Estimates for ideal, clean interfaces

compound	theory	remark	interfacial work of separation [J/m²]
P2/c YTaO4 (001)/Pm-3m SrMnO3 (100) stack	surrogate r²SCAN+rVV10	-	2.26
P6222 NbGe2 (10-11)/P63/mmc Os (10-11) stack	surrogate r²SCAN+rVV10	-	4.98
Zr(0001) on ZrN(110) (rock salt structure)	surrogate r²SCAN+rVV10	this method has passed no lab check, and failed one on pairs that react	3.93
P63/mmc Ru (10-11)/Pm-3m ScAl3 (111) stack	surrogate r²SCAN+rVV10	-	4.76